# A fitted model's guesses (not simulated directly)

With ML-r2SCAN, we obtain for tetragonal Sc2SbN in P4/nmm an average sound velocity of 3.25 km s⁻¹.

With ML-r²SCAN+U, we obtain for triclinic MnFeSiO4 in P1 an ω_LO,max at Γ of 1029 cm⁻¹.

With ML-r²SCAN shifted to the HSE06 gap, we obtain for Na3RuO5 in R-3 a refractive index n in the crystallographic c direction at λ = 589 nm of 2.60.

Calculations on Ra6PdTe3 in P-3m1 with ML-r2SCAN yield a reflectance (λ = 650 nm) of 17.1 %.

With ML-r2SCAN, we obtain for triclinic Ga7Ti2V7O32 in P1 a highest electromechanical coupling constant K² (thickness mode) of 0.83 %.

Calculations on tetragonal Y4InAg3Sb2Rh8 in P4/mmm with ML-r2SCAN yield a ħω_p (max) of 3.67 eV.

With ML-r2SCAN, we obtain for GaGe2Ru3 in C2 a vibrational Helmholtz free energy at 1000 K of -366 meV atom⁻¹.

With ML-r2SCAN, we obtain for tetragonal HfNi4As2 in P42/mnm a product of resistivity and mean free path of 13.6 ×10⁻¹⁶ Ω m².

With ML-r2SCAN, we obtain for trigonal Zr30In5BGe18 in P-31m a density of states at the Fermi level of 0.512 per eV per atom.

With ML-r2SCAN, we obtain for CaCu2V2O8 in I-42d (at 300 K) a percent of heat-carrying phonon scattering due to four-phonon processes of 13.4.

With ML-r²SCAN shifted to the HSE06 gap, we obtain for cubic La(GaH4)3 in Fm-3c an energy at which direct absorption first reaches 10 per micrometre of 5.33 eV.

With ML-r²SCAN+rVV10 shifted to the HSE06 gap, we obtain for monoclinic YBeAgPb2S9 in Pm a birefringence Δn at 589 nm of 0.33.

With ML-r2SCAN, we obtain for tetragonal PrSn2O4Cl in P4/mmm an ω_LO,max at Γ of 621 cm⁻¹.

Calculations on LaRhIrGe2 in I-4m2 with ML-r2SCAN yield a width of the photon-energy range with hyperbolic dispersion of 0.000 eV.

With ML-r2SCAN, we obtain for monoclinic Pb3As2O8 in C2 a r2SCAN E_g w/o SOC of 3.50 eV.

Calculations on orthorhombic ScTi3Ru4 in Pmmm with ML-r2SCAN yield a product of resistivity and mean free path of 15.5 ×10⁻¹⁶ Ω m².